crystal, space group, system, functional, kL (no isotope scattering) [W/mK]
InCrN₃, C2/c, at 300 K, ML-r²SCAN, 7.5